formula & functional & remark & Schottky barrier to the conduction band [eV] \\
\hline
ZrNi$_2$Ga contact on Ga$_2$AsP(110) & ML-r2SCAN with HSE06 band edges & this method failed a lab check & 0.96 \\
ZrH on Ge(001) & ML-r2SCAN with HSE06 band edges & this method failed a lab check & 0.47 \\
Hf$_2$Cu contact on 3C-SiC(001) & ML-r2SCAN with HSE06 band edges & this method failed a lab check & 0.24 \\
ScB$_{12}$ contact on diamond(110) & ML-r2SCAN with HSE06 band edges & this method failed a lab check & 4.51 \\
Lu$_5$Si$_3$ contact on O-terminated diamond(111) & ML-r2SCAN with HSE06 band edges & this method failed a lab check & 3.68 \\
Ta$_2$Co contact on ZnO(0001) & ML-r2SCAN with HSE06 band edges & this method failed a lab check & -0.77 \\
ReO$_3$ contact on ZnO(0001) & ML-r2SCAN with HSE06 band edges & this method failed a lab check & 0.37 \\
Cr3Ge on 4H-SiC(0001) & ML-r2SCAN with HSE06 band edges & this method failed a lab check & 1.09 \\